Surrogate-model predictions for possibly hypothetical materials (not simulated directly)

ML-r2SCAN+rVV10 gives C4H14Cl2N2OV (C2/c) a m$_h$* of 28.6 m_e.